{"formula": "a-Ge-Te-Zn (47 at.% Te and 5 at.% Zn, balance Ge)", "xc": "ML-r²SCAN with HSE06's shift", "remark": "a learned potential made the glass; this method failed a lab check", "estimated band gap energy by the Tauc method [eV]": 0.4}